- CuZn(110) on SnO(001) (litharge structure): ML-r2SCAN+rVV10 (remark: this method failed a lab check) work of interfacial separation per unit area 0.92 J/m²
- CuPd(110)/Sc$_2$O$_3$(110): ML-r2SCAN+rVV10 (remark: this method failed a lab check) work of interfacial separation per unit area 1.28 J/m²
- Na(110) on LiCl(110) (rock salt structure): ML-r2SCAN+rVV10 (remark: this method failed a lab check) work of interfacial separation per unit area 0.27 J/m²
- Na(110)/Mo-terminated SrMoO$_3$(001): ML-r2SCAN+rVV10 (remark: this method failed a lab check) work of interfacial separation per unit area 1.26 J/m²